The numbers that follow are not calculations or measurements: all are machine-learned estimates of what the specified method would give. Some random noise has been added.

ML-predicted HSE06 | the Si_S substitutional defect and C occupying one W site side by side in bulk 2H-WS2 | defect-pair binding energy (all species neutral, positive for attraction) | 2.5 eV
The ML-predicted r2SCAN+rVV10 functional places the relaxed work of adhesion for the Pt3Sn(111)/Pd-ended delafossite-type PdCoO2(0001) stack with C at 5.6 atoms per nm² between the layers (remark: this method has passed no lab check, and failed one on pairs that react) at 3.6 J/m².
Here the neutral-state binding energy for the Fe_i defect adjacent to Au at an interstitial site in germanium is given by ML-predicted HSE06 as 0.78 eV.
For an interface between Nb5Si3 (relaxed from COD 1528784) and SiGe(001) containing one C atom in an interstitial position (remark: an idealized interface), the minimum segregation energy (interface minus semiconductor interior, at the most favourable site) expected from ML-predicted r2SCAN is -3.0 eV.
What does ML-predicted r2SCAN give for the segregation energy per atom (most stable interface position minus a position inside the semiconductor) of C on the Ge sublattice at an interface site in the Rh (fcc)/Ge(110) stack (remark: an idealized interface)? about -0.8 eV.
Evaluating the interfacial segregation energy (energy at the preferred interface site, taking the semiconductor interior as zero) for substitutional In on the Si site at the interface between Mn5Ge3 and SiGe(110) (remark: an idealized interface) with ML-predicted r2SCAN gives about -1.6 eV.
